Q: What does ML-DFT (r2SCAN) give for a neutral vacant O site (VO) in La3Y9Hf2O24 (R-3, rhombohedral) (O-rich conditions)?
A: The ΔEf is -0.2 eV.

Task: estimate the ML-r2SCAN+rVV10 result for a neutral Cl vacancy in CdHCl3 (P21/c) (Cl-rich).
Answer: ΔEf 2.9 eV

Q: What does ML-DFT (r2SCAN) give for a neutral vacant Zn site (VZn) in NdAuZn5 (P4/mmm, tetragonal) (Zn-rich conditions)?
A: The ΔEf is 0.7 eV.

Task: estimate the ML-DFT (r2SCAN) result for a neutral vacant Hf site (VHf) in HoGaHf (Cmcm, orthorhombic) (Hf-rich conditions).
Answer: ΔEf 2.5 eV

Task: estimate the ML-DFT (r2SCAN) result for a neutral vacant Ti site (VTi) in ordered TiSn0.5Si0.5 (P2_1/m, monoclinic) (Ti-rich conditions).
Answer: ΔEf 2.2 eV

Q: What does ML-DFT (r2SCAN) give for a neutral vacant Rh site (VRh) in Ni2Rh (I4/mmm, tetragonal) (Rh-rich conditions)?
A: The ΔEf is 1.7 eV.

Q: What does ML-DFT (r2SCAN) give for a neutral vacant O site (VO) in Lu5O6(AsO4) (P2/m, monoclinic) (O-rich conditions)?
A: The ΔEf is 2.2 eV.

Q: What does ML-hybrid DFT (HSE06) give for a neutral Se vacancy in Sc2SiSe (P-3m1) (Se-rich)?
A: The ΔEf is 4.3 eV.